Estimates, from a fitted model

Table. ML-estimated band gap [eV].
RbSbCu$_{2}$Te$_{4}$ | 0.62
AgSe2Sm | 1.62
SmZn0.3Mg0.7AsO | 1.91
Ge(SO3)2 | 5.79
CdCeRbSe$_{3}$ | 2.32
GaSiAg$_{0.99}$Cs$_{0.01}$Se$_{4}$ | 2.61
CaGeN$_{2}$ | 3.71
Hg$_{0.76}$Cd$_{0.24}$Se | 0.45
BiBaS$_{3}$ | 1.27
Ga$_{2}$Li$_{2}$GeAs$_{6}$Se$_{15}$ | 1.69
SbAsPt | 0.27
Mg3PN | 1.61
Cs3Bi1.8Ga0.2H9 | 1.96
Ba$_{3}$Ag$_{2}$Sn$_{1.96}$Ge$_{0.04}$S$_{8}$ | 2.31
BaSeMo$_{2}$O$_{9}$ | 3.07
Zr0.8Ta1.2N3.03O0.12 | 1.70